Output of a DFT surrogate for real and hypothetical materials.

We ran ML-r2SCAN+rVV10 on Ag2TeSe (Cmc21) (remark: without LO-TO splitting) and found that its highest-frequency Γ mode without LO–TO splitting is 188 cm^-1.
We ran ML-r2SCAN+U on triclinic Al<sub>2</sub>MnBe<sub>2</sub>Li<sub>2</sub>O<sub>7</sub> (No. 2) and found that its modulus of elasticity in shear is 101 GPa.